# Surrogate-model predictions for materials that may not exist (not simulated directly)

When the (01-15) surface of KTbTe2 (R-3m) is calculated with ML-r2SCAN meta-GGA (remark: 4f levels left out), the ionization potential (IP) is 4.71 eV.
When a (102)-oriented AlLiFr₂H₆ surface (Amm2) is calculated with ML-r2SCAN meta-GGA, the ionization potential (IP) is 3.97 eV.
When the (010) surface of CsNbO3 (Pca21) is calculated with ML-r2SCAN meta-GGA, the ionization potential (IP) is 4.48 eV.
We ran ML-r2SCAN meta-GGA on a (311)-oriented LaAs₃O₉ surface (C222₁) and found that its ionization potential (IP) is 7.46 eV.
We ran ML-r2SCAN+rVV10 on a (011)-oriented AlO₄N surface (Cmme) and found that its ionization potential (IP) is 7.90 eV.
We ran ML-r2SCAN meta-GGA on a (112)-oriented Ti₁₅PbO₃₂ surface (P4̄m2) and found that its ionization potential (IP) is 7.31 eV.
When the (110) surface of PtTi2O6 (P42/mnm) is calculated with ML-r2SCAN meta-GGA, the ionization potential (IP) is 7.08 eV.
We ran ML-r2SCAN+rVV10 on a (101)-oriented NpCsBS₄ surface (P2₁/m) and found that its ionization potential (IP) is 4.58 eV.
When the (01-2) surface of Zr7MoO16 (P1) is calculated with ML-r2SCAN+rVV10, the ionization potential (IP) is 5.06 eV.
We ran ML-r2SCAN+rVV10 on the (0001) face of Sn₂S₃ (ditin trisulfide) (P3̄1m) and found that its ionization potential (IP) is 5.77 eV.
We ran ML-r2SCAN+rVV10 on a (001)-oriented laurionite-type strontium hydroxide iodide surface and found that its ionization potential (IP) is 6.25 eV.
We ran ML-r2SCAN+U+rVV10 on a (111̄)-oriented Mn₈Sr₁₆O₂₉ surface (P1) and found that its ionization potential (IP) is 3.24 eV.
When a (101̄2)-oriented ZnCu₂O₃ surface (P3̄m1) is calculated with ML-r2SCAN meta-GGA, the ionization potential (IP) is 5.10 eV.
When the (010) face of CaB₂O₄ (calcium metaborate) (Pccn) is calculated with ML-r2SCAN+rVV10, the ionization potential (IP) is 6.65 eV.
When the (010) surface of BaBe2TlGa19As22 (Pnma) is calculated with ML-r2SCAN+rVV10, the ionization potential (IP) is 4.68 eV.
We ran ML-r2SCAN+rVV10 on a (001)-oriented AsCuPtS₃ surface (P2₁2₁2₁) and found that its ionization potential (IP) is 5.38 eV.
We ran ML-r2SCAN+rVV10 on a (010)-oriented HP₆C surface (Amm2) and found that its ionization potential (IP) is 5.04 eV.
When a (601̄)-oriented Al₂Li₂Te₃Se surface (C2) is calculated with ML-r2SCAN meta-GGA, the ionization potential (IP) is 5.75 eV.
We ran ML-r2SCAN meta-GGA on the (2-11) surface of K2Ga2O(PO4)2 (P-1) and found that its ionization potential (IP) is 6.61 eV.
We ran ML-r2SCAN meta-GGA on a (110)-oriented Cs₅As₂Nb₃O₁₀F₁₀ surface (I4/m) and found that its ionization potential (IP) is 5.55 eV.
When a (010)-oriented SnTiS₄ surface (Cmc2₁) is calculated with ML-r2SCAN+rVV10, the ionization potential (IP) is 5.83 eV.
We ran ML-r2SCAN meta-GGA on the (010) surface of AgCd3PS6 (Cc) and found that its ionization potential (IP) is 5.83 eV.
We ran ML-r2SCAN+U on a (102)-oriented γII-dilithium manganese silicate surface and found that its ionization potential (IP) is 4.42 eV.
We ran ML-r2SCAN+U on a (110)-oriented Ni₂Cu₅Zn₃O₁₀ surface (P4/mmm) and found that its ionization potential (IP) is 5.20 eV.